Estimated by a model fitted to DFT

Compound, Symmetry, System, Method, Remark, Result
diamond (carbon), -, Te-As pair (TeC–AsC), ML-predicted HSE06, shallow levels aren't counted, (+3/+1) thermodynamic transition level above the valence band edge 1.46 eV
bixbyite diindium trioxide, -, Mg-Cl pair (MgIn–ClO), estimated HSE06, -, pair binding energy for Cl_O^{+1} + Mg_In^{0} → (Cl_O–Mg_In)^{+1} (energy released on pairing) 0.42 eV
monoclinic zirconium(IV) oxide, -, Cu-Y pair (Cu_i–Y_Zr), surrogate HSE06, shallow levels aren't counted, (+1/0) thermodynamic transition level above the valence band edge 2.59 eV
TiO2, P42/mnm, "Fe migration by the vacancy mechanism, rutile, on Ti's site, paired with a vacancy of Ti, charge -3", estimated HSE06, -, migration barrier 1.89 eV
monoclinic hafnium(IV) oxide, -, "interstitial As (As_i) diffusion, q = +5", estimated r2SCAN, -, migration barrier 2.86 eV
monoclinic gallium sesquioxide, -, Co-S pair (Co_i–S_O), estimated HSE06, shallow levels aren't counted, (+6/+4) thermodynamic transition level above the valence band edge 0.69 eV
θ-Al2O3, C2/m, Ga on Al's site next to N on O's site, ML-estimated HSE06, -, pair binding energy for Ga_Al^{0} + N_O^{-1} → (Ga_Al–N_O)^{-1} (energy released on pairing) 0.17 eV
GaSb, F-43m, "Pd migration by the interstitial mechanism, zinc-blende, charge +1", ML-HSE06, -, migration barrier 0.24 eV
germanium-I, -, O-Te pair (O_i–Te_Ge), surrogate HSE06, -, pair binding energy for neutral defects (energy released on pairing) 0.11 eV
HfZrO4, Pc, "S on O's site next to Sc on Zr's site, an ordered alloy", estimated HSE06, shallow levels aren't counted, (+3/+1) thermodynamic transition level above the valence band edge 1.81 eV
wurtzite gallium mononitride, P63mc, Mn-Mn pair (MnGa–MnGa), ML-predicted HSE06, -, pair binding energy for Mn_Ga^{0} + Mn_Ga^{0} → (Mn_Ga–Mn_Ga)^{0} (energy released on pairing) 0.56 eV
rhombohedral lanthanum aluminium oxide, -, Sb-Li pair (SbAl–LiAl), ML-HSE06, -, pair binding energy for Li_Al^{-2} + Sb_Al^{0} → (Li_Al–Sb_Al)^{-2} (energy released on pairing) 0.19 eV